Surrogate-model predictions for materials that may not exist.

With an ML model of the study of adsorption in HSE06+D4 (starting from r2SCAN's structures), we obtain for a (110)-oriented surface of BaAu9In2 [No. 141] a hydrogen adsorption energy E_ads at the HSE06-D4 level of -0.21 eV.